Approximate values from a learned model for real and hypothetical materials

Crystal & Symmetry & System & Method & Remark & Result \\
\hline
GaSiAsTe glass (atomic ratio Ga:Si:As:Te = 7:8:42:43) & - & - & an ML model of a learned potential & - & mass per unit volume 5.0 g/cm³ \\
ScCrNbO6 & P42nm & (100) surface, from the bulk band edges & ML-HSE & - & ionisation energy 8.0 eV \\
silver tin germanide Ag$_{13}$Sn$_{3}$Ge$_{4}$ & Pbam, #55 & - & ML-r²SCAN & - & shear modulus μ 22 GPa \\
Ge$_{2}$TaO$_{5}$N(100) surface & I4$_{1}$md, #109 & - & ML-r²SCAN & - & ionisation energy 7.2 eV \\
Sr–Zn–In–O glass (29.1 at.% Sr, 13.6 at.% Zn, 5.8 at.% In and 51.5 at.% O) & - & - & ML-r²SCAN & a learned potential made the glass & static relative permittivity 14 \\
CaTi6O13 & P-1 & - & ML-r2SCANh & without LO-TO splitting & highest-frequency Γ mode without LO–TO splitting 859 cm^-1 \\
ordered Hg$_{0.5}$Zn$_{0.5}$S & Cm, #8 & - & ML-r²SCAN & - & effective mass of electrons 0.12 m_0 \\
Ba-Ga-Bi compound Ba$_{2}$Ga$_{3}$Bi$_{2}$ & C2/m, #12 & - & ML-r2SCAN+rVV10 & - & estimated electronic band gap 0.0 eV \\
scandium yttrium phosphide Sc$_{5}$YP$_{6}$ & I$\bar{4}$2m, #121 & (105) face & ML-r2SCAN+rVV10 & - & E$_{vac}$ − E$_{F}$ 4.3 eV \\
LiMgZn$_{2}$AlSe$_{5}$(100) surface & Ama2, #40 & from the bulk band edges & ML-HSE & - & ionisation energy 6.4 eV \\
Ti$_{32}$Co$_{7}$Ge$_{8}$Ru & P4/mcc, #124 & - & ML-r²SCAN & - & estimated electronic band gap 0.0 eV \\
zirconium gallium telluride Zr$_{3}$GaTe$_{2}$ & Immm, #71 & (103) face & ML-r2SCAN+rVV10 & - & E$_{vac}$ − E$_{F}$ 3.8 eV \\
Ti–Sn–O glass (30.7 at.% Ti, 2.7 at.% Sn and 66.7 at.% O) & - & - & ML-r²SCAN & a learned potential made the glass & static relative permittivity 30 \\
Ra2GdNbO6 & Fm-3m & - & ML-r²SCAN & - & estimated electronic band gap 3.4 eV \\
Ge/Al$_{0.6875}$Ga$_{0.3125}$As interface, pseudomorphic on GaP(001) & - & - & ML-HSE06 + SOC & this method failed a lab check & valence band offset of the first layer with respect to the second layer 1.1 eV \\
Sr-Zn compound Sr$_{2}$Zn & C2/m, #12 & - & ML-r²SCAN & - & K$_{0}$ 17 GPa \\
YSbOSe$_{2}$ & P4/nmm, #129 & - & ML-rev-vdW-DF2 & - & ΔE$_{f}$ -1.8 eV atom⁻¹ \\
rubidium lithium zinc oxide RbLiZnO$_{2}$ & I$\bar{4}$m2, #119 & - & ML-r²SCAN & - & ΔE$_{f}$ -1.7 eV atom⁻¹ \\
strontium gallium molybdenum oxide SrGaMoO$_{5}$ & C2/c, #15 & - & ML-r2SCAN+U & without LO-TO splitting & highest-frequency Γ mode without LO–TO splitting 830 cm^-1 \\
P4$_{2}$/mnm Bi$_{2}$MgO$_{6}$(100)/P$\bar{1}$ CaGe$_{2}$O$_{5}$(10$\bar{1}$) heterointerface & - & - & ML-r2SCAN+rVV10 with HSE06 band edges & - & valence band offset of the film with respect to the substrate -0.3 eV \\
Sr-Au-Sn compound Sr$_{5}$Au$_{2}$Sn & P$\bar{1}$, #2 & - & ML-r²SCAN & - & K$_{0}$ 27 GPa \\
crystalline TiW on amorphous ZrO2 & - & - & ML-r²SCAN & a learned potential made the glass; this method failed a lab check & metal gate effective work function 3.7 eV \\
Ti$_{19}$FeTc$_{3}$C$_{12}$N$_{2}$ & Pm$\bar{3}$, #200 & - & ML-r²SCAN & - & intrinsic resistivity at 300 K 78 μΩ-cm \\
GaP/In$_{0.5}$Al$_{0.5}$P interface, pseudomorphic on GaAs(110) & - & - & ML-HSE06 + SOC & this method failed a lab check & valence band offset of the first layer with respect to the second layer 0.4 eV \\
β-Al0.5In0.25Ga1.25O3/β-Al0.5In0.5GaO3 on β-Al1.25In0.5Ga0.25O3(−201) & - & - & an ML model of a dielectric-dependent hybrid + SOC & this method failed a lab check & valence band offset of the first layer with respect to the second layer -0.2 eV \\
C2/m Ta2Te3(20-1) on R-3m RbLuO2(10-14) & - & - & ML-r2SCAN+rVV10 & this method failed a lab check & work of separation 0.4 J/m2 \\
LaScO$_{3}$/Ba$_{0.5}$Pb$_{0.5}$Sn$_{0.25}$Ti$_{0.75}$O$_{3}$ interface, pseudomorphic on SrSnO$_{3}$(001) & - & - & an ML model of a dielectric-dependent hybrid + SOC & this method failed a lab check & conduction band offset of the second layer with respect to the first layer -2.8 eV \\
Fm$\bar{3}$m LaBi(100)/I$\bar{4}$2d CuGaS$_{2}$(101) & - & - & ML-r2SCAN+rVV10 & this method failed a lab check & work of separation 0.8 J/m2 \\
BaGa$_{2}$Si$_{2}$O$_{8}$ & C2/c, #15 & O-site N & ML-DD-RSH-CAM & further charges may be stable & (0/+) CTL above the VBM 3.2 eV \\
RbLi2AsS4 & I-42m & - & ML-r²SCAN & - & effective mass of electrons 0.7 m_0 \\
CuSe (copper(II) selenide) & F$\bar{4}$3m, #216 & - & ML-r2SCAN, from the Fermi surface & - & mean intraband plasma frequency 6.0 eV \\
Al-Nb-La compound AlNb$_{4}$La$_{8}$ & R3m, #160 & - & ML-r2SCAN+rVV10 & - & shear modulus μ 17 GPa \\